Output of a DFT surrogate for known or invented materials.

ML-r²SCAN+rVV10 predicts that amorphous Te66Ni34 oxide (remark: a learned potential made the glass) has an energy of formation of -1.21 eV per atom.

ML-r2SCAN gives amorphous Cu65Ta31Al4 (remark: a learned potential made the glass) an energy of formation of 0.12 eV per atom.

ML-r2SCAN gives a-Ni₀.₆₁Nb₀.₁₁B₀.₂₈ (remark: a learned potential made the glass) an energy of formation of -0.20 eV per atom.

ML-r2SCAN gives amorphous W46Al54 (remark: a learned potential made the glass) an energy of formation of 0.12 eV per atom.